Machine-learning estimates, not calculations

According to ML-estimated r²SCAN+rVV10, Hf(0001) grown on Li$_{2}$CeP$_{2}$(0001) (remark: this method failed a lab check: work of separation) has an interfacial work of separation of 2 J/m².
According to ML-estimated r²SCAN+rVV10, Mo(100) grown on Co$_{2}$FeGa(100) has an interfacial work of separation of 5.1 J/m².
At the ML-estimated r²SCAN+rVV10 level, ZrGe$_{2}$(021) grown on Re(0001) shows an interfacial work of separation of 3.3 J/m².
At the ML-estimated r²SCAN+rVV10 level, NaHoS$_{2}$(0001) grown on InGaO$_{3}$(10-10) shows an interfacial work of separation of 0.7 J/m².
At the ML-estimated r²SCAN+rVV10 level, Na(111) grown on BaZnO$_{2}$(10-10) (remark: this method failed a lab check: work of separation) shows an interfacial work of separation of 1.2 J/m².
At the ML-estimated r²SCAN+rVV10 level, Pm-3n Nb3Au(110) on Fm-3m Au(110) shows an interfacial work of separation of 4.2 J/m².
At the ML-estimated r²SCAN+rVV10 level, Cmcm Pd3S(001) on P-3m1 PtTe2(0001) shows an interfacial work of separation of 1.7 J/m².
According to ML-estimated r²SCAN+rVV10, rhombohedral GeTe(11-20) grown on Cu$_{2}$SiS$_{3}$(010) has an interfacial work of separation of 0.4 J/m².
According to ML-estimated r²SCAN+rVV10, V$_{2}$C(111) grown on V(110) has an interfacial work of separation of 5.2 J/m².
At the ML-estimated r²SCAN+rVV10 level, P6/mmm FeSn(0001) on Fm-3m Th(111) shows an interfacial work of separation of 3 J/m².
At the ML-estimated r²SCAN+rVV10 level, Ru(0001) grown on YPt$_{3}$(111) shows an interfacial work of separation of 4.1 J/m².
According to ML-estimated r²SCAN+rVV10, YScO$_{3}$(001) grown on hexagonal Si$_{3}$N$_{4}$(10-10) has an interfacial work of separation of 2.5 J/m².